None of the values below was calculated or measured; each is a machine-learned estimate of what the named method would yield. Some random noise has been added.

Method: surrogate HSE06; property: trapping energy (energy released when the neutral cluster binds one more neutral interstitial); structure: a single S interstitial held at a single C3V defect in Ge (Fd-3m); value: about 3.7 eV.
Applied to the nearest-neighbour pair of Bi on the O sublattice and an extra B atom between lattice sites in HfO2 (P21/c), surrogate HSE06 gives the pair binding energy (energy of the isolated neutral defects minus that of the neutral pair) as 1.90 eV.
The attachment energy (one extra neutral interstitial joining a neutral cluster, positive if bound) obtained with surrogate HSE06 for a cluster of four Si substituted next to a vacancy in germanium with interstitial Ta attached is 3.7 eV.
Surrogate HSE06 predicts the binding energy (neutral pair relative to its separate neutral parts, positive if bound) for the V_La defect and substitutional Be on the La site side by side in LaAlO3 to be -0.04 eV.
For a layer of Sn(100) on a substrate of Mo-ended Mo2B(001) (CuAl2 structure) with H at a coverage of 1.20 ML sandwiched between them (remark: not checked against measurements), surrogate r2SCAN gives the work of separation (relaxed, with the impurity staying on whichever surface gives the lower energy) as 0.70 J/m2.
For the minimum segregation energy (interface minus semiconductor interior, at the most favourable site) of one Ag atom in an interstitial position at the plane of contact between PtSi and SiGe(110) (remark: an idealized interface), surrogate r2SCAN yields -1.9 eV.
Using surrogate HSE06, we find that the neutral-state binding energy for Ca on the Mo sublattice directly beside an added Ta atom on top of the layer in monolayer MoSe2 is about 0.9 eV.
Here the neutral complex binding energy for one Nb atom in place of a host Si atom paired with the Al_i defect at nearest-neighbour distance in HfSiO4 is given by surrogate HSE06 as about -0.01 eV.
For one Fe atom in place of a host Sr atom and vanadium occupying one Ti site on neighbouring sites in SrTiO3 (I4/mcm), the pairing energy (isolated neutral defects minus neutral pair, positive if bound) at the surrogate HSE06 level of theory is about 0.79 eV.
Q: What is the surrogate r2SCAN+rVV10 relaxed work of adhesion for Au(001) deposited over 1.4e15 atoms/cm² of P on Pd2Si(0001) (Fe2P structure) (remark: this method has passed no lab check, and failed one on pairs that react)? A: about 1.58 J/m2.
Applied to an extra Ag atom between lattice sites and Sc occupying one Zn site on neighbouring sites in ZnTe, surrogate HSE06 gives the neutral-pair binding energy (positive when the pair is more stable than its separate neutral parts) as 0.63 eV.
The surrogate r2SCAN interface segregation energy for the amorphous Zr0.7La0.3O1.85/Si(001) interface with a single Mg atom replacing Si (remark: an idealized interface; a learned potential made the glass) is -1.7 eV.
In the surrogate HSE06 description of the 1NN complex of C substituting for Si with a single Cd atom replacing Si in Si (Fd-3m), the neutral-pair binding energy (positive when the pair is more stable than its separate neutral parts) is 1.00 eV.
Applied to one Cl atom adsorbed on the sheet adjacent to a single S atom replacing Se in monolayer WSe2, surrogate HSE06 gives the pair stabilization energy (energy saved by combining two neutral defects into a neutral complex) as 0.84 eV.
The surrogate HSE06 prediction for the defect-pair binding energy of the Pd interstitial directly beside substitutional Sb on the N site in bulk hexagonal BN (remark: all defects neutral) is 1.6 eV.
For amorphous Hf0.7Ga0.3O1.85 on SiGe3(001) with a single N atom replacing Si at the interface (remark: an idealized interface; a learned potential made the glass), we find the surrogate r2SCAN segregation energy (negative when the best interface site is more stable than a site inside the semiconductor) to be about -1.6 eV.
The pair binding energy (energy of the isolated neutral defects minus that of the neutral pair) for the N vacancy with substitutional La on the Si site as its nearest neighbour in Si2N2O (Cmc21), according to surrogate HSE06, is 3.4 eV.
